ML estimates for real and hypothetical materials (not first-principles results):

monolayer MoSi2N4 on Td-MoTe2 | ML-r²SCAN+rVV10 | unrelaxed W_sep 0.27 J m⁻²